Estimates, from a fitted model

ML-estimated E_g [eV]
Sn2Se0.2S0.8C is 1.12
Co2(SeO4)(TeO3)2 is 3.05
Co0.1Cu5.9Ge6O24H12 is 3.65
Rb3I2Cl5 is 2.75
CrSbO3 (C2/c, monoclinic) is 1.94
P42/mnm MoBi0.75Rh1.25O6 is 1.12
LiLu0.92In0.08S2 is 3.54
KZn2AlS4 is 3.91
In0.91Ga0.09CuSe2 is 1.05
SbSe4P (P-1, triclinic) is 1.65
SiAsO is 2.39
Cs0.4Rb0.6SnI3 is 1.45
Ba9Se9S24Cl4 is 2.41
Ca3Be2O5 is 6.94
CsH3C2S3 is 3.91
NaIn0.98Sn0.02S2 is 2.69
NaPd0.25Si1.75O4 is 4.10
Ag6Cd3Ge3S14Zr is 2.22
Ca0.99Zn0.01H2 is 3.95
Ba2NiWS6 is 0.91
MgO0.94S0.06 is 7.06
RuCoO3 is 0.63
Cd0.26Ca0.74O is 4.29
C6F2ICl3 is 3.08
Al0.2Ga0.8Sb is 0.93
Zn0.66Hg0.34Se is 1.19
LiNb0.8Ta0.2O3 is 3.87
Rb0.98K0.02Cl is 8.28
AgYHgTe3 is 0.97
KTbW2O8 is 4.27
Na3InAl2Se6 is 2.87
BaH2Br2O is 5.91